Sb (0001)–rock salt-structured HfC (001) interface
functional: ML-r²SCAN+rVV10
remark: this method failed a lab check
work of separation W$_{sep}$: 0.7 J m⁻²

Ru (0001)–Al-ended aluminium diboride-structured AlB$_2$ (0001) interface
functional: ML-r²SCAN+rVV10
remark: this method failed a lab check
work of separation W$_{sep}$: 4.4 J m⁻²